Output of a DFT surrogate for possibly hypothetical materials.

We ran ML-RPBE on the (10-1) surface of Y6SnSe2S3 (C2/m) and found that its energy of adsorption of CO (GGA-RPBE) is -0.7 eV.